Learned estimates of DFT results (not first-principles results):

ML-r2SCAN gives In2TiNb12O33 [Cmmm] a zero-point vibrational energy of 66.9 meV/atom. ML-r2SCAN + spin-orbit coupling predicts that Sr2YSbO6 [C2/m] has a linear spin-splitting coefficient of the conduction band of 0.0000 eV Å. ML-r2SCAN gives Zr4Ru5Ga [P4/mmm] a Debye characteristic temperature of 408 K. ML-r2SCAN+rVV10 predicts that C5H4N2O5Sr [P21/c] has a max. phononic bandgap width of 1375 cm^-1.